compound & functional & remark & elastic modulus (E) [GPa] \\
\hline
a-Si$_{0.32}$Zn$_{0.3}$W$_{0.21}$Ga$_{0.17}$O$_{1.825}$ & ML-r²SCAN+rVV10 & a learned potential made the glass & 57 \\
amorphous Te82P18 oxide & ML-r²SCAN+rVV10 & a learned potential made the glass & 47.2 \\
a-B$_{0.67}$N$_{0.33}$ (density 3.061 g/cm³) & ML-r²SCAN+rVV10 & a learned potential made the glass & 577 \\
a-Ge$_{0.26}$Si$_{0.24}$Te$_{0.25}$Se$_{0.25}$ & ML-r²SCAN+rVV10 & a learned potential made the glass & 27.8 \\
amorphous Ni72Si25Al3 & ML-DFT-r2SCAN & a learned potential made the glass; the modulus is about 15% above a fully relaxed glass's & 132 \\
amorphous Zn87Hf13 oxide & ML-r²SCAN+rVV10 & a learned potential made the glass & 96 \\
amorphous Zr65Si18La11Ge6 oxynitride with 67% N & ML-r²SCAN+rVV10 & a learned potential made the glass & 139 \\
a-Al$_{0.64}$Zr$_{0.28}$Si$_{0.08}$O$_{1.68}$ & ML-r²SCAN+rVV10 & a learned potential made the glass & 141 \\
a-Al$_{0.45}$Mg$_{0.3}$W$_{0.22}$Nb$_{0.03}$O$_{1.71}$ & ML-r²SCAN+rVV10 & a learned potential made the glass & 97 \\
a-Ga$_{0.6}$Hf$_{0.4}$O$_{1.7}$ & ML-r²SCAN+rVV10 & a learned potential made the glass & 126 \\
a-Hf$_{0.46}$Ti$_{0.28}$Al$_{0.26}$O$_{1.87}$ & ML-r²SCAN+rVV10 & a learned potential made the glass & 145 \\
a-Ga$_{0.77}$Ge$_{0.12}$W$_{0.11}$O$_{1.725}$ & ML-r²SCAN+rVV10 & a learned potential made the glass & 86 \\
a-In2O3-SnO2-Ga2O3-HfO2 (molar ratio 45.3:25:10.9:18.8) & ML-r²SCAN+rVV10 & a learned potential made the glass & 117 \\
a-Ge$_{0.75}$Ta$_{0.25}$O$_{2.125}$ & ML-r²SCAN+rVV10 & a learned potential made the glass & 59 \\
a-Al$_{0.54}$Si$_{0.33}$Zr$_{0.13}$O$_{1.73}$ & ML-r²SCAN+rVV10 & a learned potential made the glass & 111 \\
a-Mg$_{0.11}$Ge$_{0.19}$Se$_{0.7}$ & ML-r²SCAN+rVV10 & a learned potential made the glass & 17.8 \\
amorphous B48Ti40La12 oxide & ML-r²SCAN+rVV10 & a learned potential made the glass & 79 \\
a-Ta$_{0.45}$Al$_{0.3}$Y$_{0.13}$Ba$_{0.12}$O$_{1.89}$ & ML-r²SCAN+rVV10 & a learned potential made the glass & 93 \\
a-Li–Se (50 at.% Li and 50 at.% Se) & ML-r²SCAN+rVV10 & a learned potential made the glass & 34.2 \\
amorphous Si72Al28 oxide & ML-r²SCAN+rVV10 & a learned potential made the glass & 76 \\
amorphous Bi oxynitride with 50% N & ML-r²SCAN+rVV10 & a learned potential made the glass & 41.4 \\
amorphous Hf44Bi27Ti15Lu14 oxide & ML-r²SCAN+rVV10 & a learned potential made the glass & 101 \\
a-BWSiO$_{x}$N$_{y}$ (B:W:Si = 64:28:8, O:N = 66:34) & ML-r²SCAN+rVV10 & a learned potential made the glass & 71 \\
a-Zn$_{0.17}$Ga$_{0.15}$Se$_{0.68}$ & ML-r²SCAN+rVV10 & a learned potential made the glass & 25.9 \\